Machine-learning estimates, not calculations

Calculations on HfS<sub>2</sub>(0001) (P-3m1) deposited on K<sub>3</sub>Bi(0001) (P6<sub>3</sub>/mmc) with ML-estimated r²SCAN+rVV10 yield a work of separation of 0.6 J m-2.
Calculations on P63/mmc Hf(10-11) on Pm-3m FeRh(100) with ML-estimated r²SCAN+rVV10 yield a work of separation of 4.4 J m-2.
Calculations on MoP(10-11) (P-6m2) deposited on LaAsTe(101) (Pnma) with ML-estimated r²SCAN+rVV10 (remark: this method failed a lab check: work of separation) yield a work of separation of 1.4 J m-2.
Calculations on Be(0001) on BaF2(111) (fluorite structure) with ML-estimated r²SCAN+rVV10 (remark: this method failed a lab check: a work of adhesion's change between two substrates) yield a work of separation of 0.6 J m-2.
Calculations on Sr-ended orthorhombic perovskite-structured SrZrO<sub>3</sub>(010) covered by Pd(111) with ML-estimated r²SCAN+rVV10 (remark: this method failed a lab check: a work of adhesion's change between two substrates) yield a work of separation of 1.2 J m-2.
Calculations on Nb<sub>5</sub>Se<sub>4</sub>(100) (I4/m) deposited on Al<sub>2</sub>O<sub>3</sub>(01-12) (R-3c) with ML-estimated r²SCAN+rVV10 (remark: this method failed a lab check: work of separation) yield a work of separation of 0.4 J m-2.
With ML-estimated r²SCAN+rVV10, we obtain for R32 Ni3S2(10-11) on R-3m CuGaO2(01-12) (remark: this method failed a lab check: work of separation) a work of separation of 0.9 J m-2.
With ML-estimated r²SCAN+rVV10, we obtain for P63/mmc AuSn(10-11) on R-3m LiPb(11-20) a work of separation of 1.2 J m-2.
Calculations on Ba<sub>3</sub>SnO(111) (Pm-3m) deposited on Al(100) (Fm-3m) with ML-estimated r²SCAN+rVV10 yield a work of separation of 1.4 J m-2.
Calculations on fluorite-structured CaF<sub>2</sub>(110) covered by Cu<sub>3</sub>Au(111) with ML-estimated r²SCAN+rVV10 (remark: this method failed a lab check: a work of adhesion's change between two substrates) yield a work of separation of 0.5 J m-2.
Calculations on CaF<sub>2</sub>(111) (Fm-3m) deposited on SrGa<sub>2</sub>Te<sub>4</sub>(010) (Cccm) with ML-estimated r²SCAN+rVV10 yield a work of separation of 0.3 J m-2.
Calculations on Pb(110) (Fm-3m) deposited on RbLuO<sub>2</sub>(0001) (R-3m) with ML-estimated r²SCAN+rVV10 (remark: this method failed a lab check: work of separation) yield a work of separation of 0.4 J m-2.